Neural-network predictions.

Crystal & Symmetry & System & Functional & Remark & Formation energy with Fermi level at valence band top (charge 0) [eV] \\
\hline
Au2BInS4 & I-4, #82 & V_Au center, growth conditions giving the lowest defect formation energy & ML-r²SCAN with HSE06 band edges & further charges may be stable & 0.6 \\